Machine-learning estimates, not calculations

c-boron arsenide, (Be_i + Re_B) complex
functional: estimated HSE06
binding energy (positive if they attract) (Re_B(+1) + Be_i(0) → Re_B–Be_i(+1)): 0.45 eV

wurtzite AlN [P63mc], interstitial H next to interstitial N
functional: ML-HSE06
binding energy (positive if they attract) (Fermi level at the valence band's top): -0.83 eV

zincite (zinc(II) oxide), (N_O + Mo_Zn) complex
functional: surrogate HSE06
remark: shallow levels aren't counted
transition level above valence band (+2/+1): 1.3 eV

monoclinic zirconium dioxide, interstitial tellurium (Te_i) diffusion, charge state 0
functional: ML-estimated r2SCAN
migration barrier: 2 eV